# Approximate values from a learned model for materials that may not exist

At the ML-r2SCAN+rVV10 level, Mg4In2Se2S5 in P4/mbm, No. 127 (at 300 kelvin) shows a four-phonon share of heat-carrying phonon scattering in per cent of 10.0. According to ML-DFT-r2SCAN, RaCN2 in Pbca, No. 61 (at 300 kelvin) has a four-phonon share of heat-carrying phonon scattering in per cent of 24.3. According to ML-DFT-r2SCAN, La3InSbClO7 in Cmc2_1, No. 36 (at 300 kelvin) has a four-phonon share of heat-carrying phonon scattering in per cent of 14.4. At the ML-DFT-r2SCAN level, Rb2LiSb3O6 in Pmma (at 300 K) shows a four-phonon share of heat-carrying phonon scattering in per cent of 18.6. At the ML-r2SCAN+rVV10 level, Zn4Te3S in Pmn2_1, No. 31 (at 300 kelvin) shows a four-phonon share of heat-carrying phonon scattering in per cent of 15.1. At the ML-DFT-r2SCAN level, K5InO4 in Pmmn, No. 59 (at 300 kelvin) shows a four-phonon share of heat-carrying phonon scattering in per cent of 11.4. At the ML-r2SCAN+rVV10 level, Cd2TeSe in I-42d, No. 122 (at 300 kelvin) shows a four-phonon share of heat-carrying phonon scattering in per cent of 30.5. At the ML-DFT-r2SCAN level, Zn3Al2S6 in R3 (at 300 K) shows a four-phonon share of heat-carrying phonon scattering in per cent of 7.3.